We used a machine-learned model to estimate what the named method would give for every value below; these are not calculations or measurements. Some random noise has been added.

With exchange and correlation described by ML-predicted r2SCAN, the energy of segregation (dopant at the optimal interface site minus dopant in the semiconductor) for Sb substituting for Si sitting between the Ni2B film and the Si(001) surface (remark: an idealized interface) is about -0.5 eV.
If you need the interfacial segregation energy for a single Pt interstitial located at the Ge(001)/amorphous Al2Si2O7 boundary (remark: an idealized interface; a learned potential made the glass), ML-predicted r2SCAN gives about -1.4 eV.
ML-predicted HSE06 | a substitutional Mo atom next to the O interstitial in Si (Fd-3m) | pair stabilization energy (energy saved by combining two neutral defects into a neutral complex) | 0.4 eV
The ML-predicted HSE06 data give the binding energy (cost of moving the two defects far apart, all species neutral) for monolayer MoTe2 containing the Zr adatom and one Fe atom adsorbed on the sheet as nearest neighbours as about 1.33 eV.
The ML-predicted r2SCAN+rVV10 result for the relaxed work of separation (impurity left on the energetically preferred surface) of the Sb(0001)/Si-ended CoSi(111) (FeSi structure) boundary decorated with an amount of F equivalent to 0.44 ML (remark: this method has passed no lab check, and failed one on pairs that react) is about 0.8 J/m².
In the ML-predicted HSE06 description of a defect pair in Ge (Fd-3m) with C substituting for Ge next to a substitutional Mg atom, the pair dissociation energy (energy needed to split the neutral pair into isolated neutral defects) is 1.4 eV.
For VGe2 on Ge(110) with one Bi atom in place of a host Ge atom at the interface (remark: an idealized interface), ML-predicted r2SCAN gives the segregation energy as about -1.13 eV.
We consider the nearest-neighbour pair of B at an interstitial site and substitutional Ta on the In site in In0.5Ga0.5As, with In and Ga in alternate (001) planes (the real alloy is mostly random), for which the ML-predicted HSE06 defect-pair binding energy (all species neutral, positive for attraction) is 1.5 eV.
Q: What is the ML-predicted r2SCAN segregation energy (energy change on moving the dopant from inside the semiconductor to its most stable interface site) for a single Nb interstitial sitting between the Er film and the Si(110) surface (remark: an idealized interface)? A: about -2.7 eV.
Result for the nearest-neighbour configuration of substitutional Te on the N site and one Cr atom in an interstitial position in wurtzite GaN (remark: all defects neutral), ML-predicted HSE06 level, defect-defect binding energy: 0.8 eV.
What does ML-predicted r2SCAN give for the relaxed work of separation of Cu3Au(111) deposited over S at an areal density of 8.0 nm^-2 on C49-type TiSi2(111) (remark: not checked against measurements)? about 0.7 J/m2.
According to ML-predicted HSE06, the defect-defect binding energy for the nearest-neighbour pair of a single Bi atom replacing W and interstitial Cr in WS2 (P63/mmc) (remark: all defects neutral) equals 1.0 eV.
Our ML-predicted HSE06 estimate of the binding energy (neutral pair relative to its separate neutral parts, positive if bound) for a single N atom replacing Ge and Sn on the Si sublattice in adjacent positions in the SiGe lattice is 0.7 eV.
If you need the interstitial binding energy (relative to the existing neutral cluster and a distant neutral interstitial, positive if bound) for a single C interstitial held at the vacancy-centred InV cluster in Si, ML-predicted HSE06 gives 5.05 eV.
Modelling an interstitial N atom at the buried interface of TiAl2-covered Si(001) (remark: an idealized interface) with ML-predicted r2SCAN, one finds that the bulk-to-interface segregation energy is about -2.8 eV.
For the segregation energy (minimum dopant energy over interface sites minus its energy within the semiconductor) for the Fe interstitial in the interfacial region of Os/Si(001) (remark: an idealized interface), the ML-predicted r2SCAN value is -2.49 eV.
